# ML estimates for possibly hypothetical materials

[ML-DFT-HSE06] P2Se3 (C2/m), (101) surface, from the bulk band edges: E_vac − E_VBM = 5.43 eV
[ML-DFT-r2SCAN] Al0.6Mg0.4O0.791N0.339 glass (remark: a learned potential made the glass): static dielectric constant = 9.6
[ML-DFT-r2SCAN] trigonal K2Be15Zn3P6O34 (P321, no. 150) (remark: without LO-TO splitting): maximum zone-center phonon frequency (no LO-TO splitting) = 1251 cm^-1
[ML-r2SCAN with HSE06's shift] 68.9K2O·19.8In2O3·11.3GeO2 glass (remark: a learned potential made the glass; this method failed a lab check): estimated band gap energy by the Tauc method = 2.90 eV
[ML-r2SCAN+rVV10] monoclinic Cs2TiHg4P4Se15 (C2/c, no. 15): effective mass (holes) = 2.67 m₀
[ML-r2SCAN+rVV10] amorphous Te32Pb26Ti23Si19 oxide (remark: a learned potential made the glass): elastic modulus = 47.4 GPa
[ML-r2SCAN+rVV10 with HSE06 band edges] rhombohedral ordered ZnTe0.5Se0.5 (R3m, no. 160), F_Se, in the growth limit that most favours this defect (remark: further charges may be stable): defect formation energy E^f for a mid-gap Fermi level = 1.47 eV
[ML-r2SCAN+rVV10 with HSE06 band edges] orthorhombic tungsten diphosphide (010)/cubic boron nitride (110) interface (remark: this method failed a lab check): n-type Schottky barrier height = 3.01 eV
[ML-DFT-r2SCAN] Zr6Ga7 (R-3m), (02-21) surface: specific surface energy = 1.72 J m⁻²
[ML-DFT-HSE06] orthorhombic Mg3P2O8 (Cmce, no. 64), (010) facet, from the bulk band edges: E_vac − E_VBM = 8.06 eV
[ML-r2SCAN+rVV10] tetragonal ordered AgIn0.5Al0.5Te2 (I-4, no. 82): heat of formation = -0.36 eV per atom
[ML-r2SCAN and r2SCAN+rVV10] K3AuO (P63/mmc): high-frequency dielectric constant = 3.94
[ML-DFT-r2SCAN] orthorhombic intermetallic Sc5TiZn6 (Cmmm, no. 65), (010) facet: specific surface energy = 1.46 J m⁻²
[ML-HSE06 + SOC] interface of InxAl1−xAs (x = 0.9375) with gallium antimonide, pseudomorphic on InP(110) (remark: this method failed a lab check): VBO (In0.9375Al0.0625As relative to GaSb) = -0.73 eV
[ML-DFT-r2SCAN] cubic intermetallic MnFeGaPd (F-43m, no. 216), (331) facet: specific surface energy = 1.57 J m⁻²
[ML-r2SCAN+rVV10] Si0.81Al0.19O1.409N0.331 glass (remark: a learned potential made the glass): density ρ = 2.52 g cm⁻³
[ML-r2SCAN and r2SCAN+rVV10] monoclinic NaAl3In6As4Se11 (P21/c, no. 14): high-frequency dielectric constant = 7.94
[an ML model of a dielectric-dependent hybrid + SOC] interface of β-(AlxGa1−x)2O3 (x = 0.625) with β-(InxGa1−x)2O3 (x = 0.125), pseudomorphic on β-AlGaO3(001) (remark: this method failed a lab check): VBO (β-Al1.25Ga0.75O3 relative to β-In0.25Ga1.75O3) = -0.28 eV
[ML-r2SCAN with HSE06's shift] amorphous Si89Cu6La5 oxide (remark: a learned potential made the glass; this method failed a lab check): estimated band gap energy by the Tauc method = 5.88 eV
[ML-DFT-r2SCAN] ScCu2Ni2BPd4 (Pmm2): plasma frequency = 3.54 eV
[ML-DFT-r2SCAN] orthorhombic vanadium nickel silicide (VNiSi) (Cmcm, no. 63): shear modulus = 111 GPa
[ML-DFT-r2SCAN] amorphous Ti47Al30Se23 oxide (remark: a learned potential made the glass): per-atom formation energy = -2.65 eV per atom
[ML-DFT-r2SCAN] rhodium in contact with gallium arsenide (110): interfacial energy = -0.07 J m⁻²
[ML-DFT-r2SCAN] orthorhombic beryllia (BeO) (P212121, no. 19) (remark: without LO-TO splitting): maximum zone-center phonon frequency (no LO-TO splitting) = 966 cm^-1
[ML-DFT-HSE06] Y2Mn2Ga7O16 (R-3): estimated bandgap energy = 2.18 eV
[ML-r2SCAN+rVV10] chromium(110)/Ti-terminated Ti2SC(0001) interface (remark: this method failed a lab check): interfacial cleavage energy = 4.31 J m⁻²
[ML-DFT-r2SCAN] crystalline Ag3Re on amorphous SiO2 (remark: a learned potential made the glass): work of separation W_sep without relaxation = 0.28 J m⁻²
[ML-DFT-PBEsol] monoclinic strontium titanium chromium oxide (Sr5TiCr5O15) (Cm, no. 8): heat of formation = -2.58 eV per atom
[ML-DFT-HSE06] cubic intermetallic ZrYIrAl (F-43m, no. 216): estimated bandgap energy = 0.00 eV
[ML-DFT-r2SCAN] tetragonal PdGeIn3 (I4mm, no. 107): ρ(300 K) = 17.7 μΩ cm
[ML-DFT-r2SCAN] monoclinic PaO(PO4) (C2/c, no. 15): average electron effective mass = 36 m₀
[ML-r2SCAN with HSE06 band edges] monoclinic silver antimony sulfide (AgSbS2) (C2/c, no. 15), Pt_Ag, in the growth limit that most favours this defect (remark: further charges may be stable): defect formation energy E^f for a mid-gap Fermi level = 1.17 eV